Within ML-DFT (r2SCAN), Ge3 In1 Ir4 La2 in P-4m2 is found to have a shear modulus μ of 44 GPa.
Within ML-DFT (LDA), Ac5La2HgCI3 in Cmce is found to have a shear modulus μ of 20 GPa.
Within ML-DFT (r2SCAN), Ni4 O5 P4 in P3_221 is found to have a shear modulus μ of 39 GPa.
Al3 N5 in P4/mmm was studied in ML-DFT (r2SCAN), where its shear modulus μ equals 95 GPa.